Calculated results with some random noise added

{"formula": "α-Al2O3", "case": "C on Al's site next to N on O's site", "xc": "approximate HSE06", "remark": "C_Al–N_O(+4) has rearranged away from the named sites", "complex binding energy, C_Al(+1) + N_O(+3) → C_Al–N_O(+4) [eV]": 2.7}